These calculated values have been blurred a little, so none is exact

formula & symmetry & system & method & remark & result \\
\hline
HfZrO4 & Pc & extra, interstitial H atom beside C in place of one O atom, an ordered alloy & approximate HSE06 & - & energy gain upon C_O(0) + H_i(+1) → C_O–H_i(+1) 1.33 eV \\
4H-SiC & - & one N atom in an interstitial position immediately neighbouring interstitial N & approximate HSE06 & the host may rearrange around N_i–N_i(+2); N_i can rearrange into a lower defect & complex binding energy with E_F at the valence band's top 3.33 eV \\
InGaZnO4 & P2/m & +3 state of diffusing Mn interstitials, ordered crystalline, unpaired electrons: 4 & approximate HSE06 & In r2SCAN a form with the displaced host atom further from the guest, or the host further rearranged, lies up to 0.1 eV below the lowest compact form & migration barrier (along [0 1 0]) 1.02 eV \\
α-Al2O3 & - & La at a site normally held by Al adjacent to the Ca_Al substitutional defect & approximate HSE06 & the host may rearrange around Ca_Al–La_Al(+1) & thermodynamic +1/0 level above the valence band 0.46 eV \\
wurtzite GaN & - & nearest-neighbor pair of the gallium vacancy and indium in place of one gallium atom & approximate HSE06 & In_Ga–v_Ga can rearrange into a lower defect & binding energy with pair and constituents neutral 0.05 eV \\
monoclinic ZrO2 & - & nearest-neighbor pair of nitrogen in place of one oxygen atom and substitutional calcium on the zirconium sublattice & approximate HSE06 & - & transition level above valence band (+3/+2) 0.88 eV \\
Ga2O3 & - & Co in interstitial configuration, q = +1, β-phase, unpaired electrons: 2 & approximate r2SCAN & - & activation energy for migration (along [0 1 0]) 0.01 eV \\
HfO2 & Pca21 & carbon atom occupying an oxygen site next to a vacant oxygen site & approximate HSE06 & - & binding energy for E_F pinned at the conduction band's bottom 0.01 eV \\